The (010) surface of orthorhombic B1 Fe3 O6 in Cmc2_1 (from the bulk band edges) was studied in ML-r2SCAN, where its ionization energy equals 7.42 eV.
the TiS2/1L ZrNCl contact was studied in ML-r2SCAN+rVV10, where its unrelaxed work of separation equals 0.23 J/m².
Within ML-r2SCAN, Ca2PbSnSi2O10 in P21 is found to have an electron effective mass of 0.58 electron masses.
Within ML-r2SCAN+D3, amorphous germanium-silicon-selenium-sulfur (56 at.% Ge, 10 at.% Si, 22 at.% Se and 12 at.% S) (remark: a learned potential made the glass) is found to have a formation energy of -0.08 eV/atom.
tetragonal Al12 Cu10 Fe8 Rh1 in P4/mmm was studied in ML-r2SCAN, quasi-harmonic to first order, where its mean linear thermal expansion at 300 K by r2SCAN equals 12.8 10⁻⁶/K.
The (110) surface of tetragonal Ag1 F1 Se1 Sr1 in P4/nmm (from the bulk band edges) was studied in ML-HSE06, where its ionization energy equals 4.87 eV.
orthorhombic Fe4 Mo1 O12 Ti2 in Cmcm was studied in ML-r2SCAN, where its bulk modulus equals 208 GPa.
the InS(100) [Pnnm]/Sb2Te3(0001) [R-3m] heterointerface was studied in ML-r2SCAN+rVV10 with HSE06 band edges, where its valence offset (film less substrate) equals -2.11 eV.
Within ML-r2SCAN with hybrid band edges, amorphous Zn0.6P0.4O1.2 on monolayer WS2 (remark: a learned potential made the glass; this method failed a lab check) is found to have an electron barrier of 1.54 eV.
Within ML-HSE06, rhombohedral Ca1 N8 Ni4 in R-3m is found to have an electronic permittivity of 8.4.
the Sr0.5Ca0.5SnO3/KTa0.75Nb0.25O3 heterojunction, (001) orientation, at the in-plane lattice constant of KAs0.5Sb0.5O3 was studied in an ML model of a dielectric-dependent hybrid + SOC (remark: this method failed a lab check), where its electron barrier from the first layer into the second equals -0.86 eV.
Within ML-HSEsol, monoclinic Mg18 Ra1 S1 Se35 Zn17 in Cm is found to have an estimated band gap of 2.85 eV.